Calculated results with some random noise added

When the Zr_Hf–Va_Hf complex in monoclinic HfO₂ is calculated with approximate hybrid DFT (HSE06) (remark: the host may rearrange around Zr_Hf–v_Hf(0); the host may rearrange around Zr_Hf–v_Hf(-1)), the transition level below conduction band (0/-1) is 3.13 eV.

When Mg on Al's site next to Si on Al's site in α-Al2O3 [R-3c] is calculated with approximate hybrid DFT (HSE06) (remark: some electrons of Mg_Al–Si_Al(-4) may be the host's own), the transition level above valence band (-2/-4) is 7.98 eV.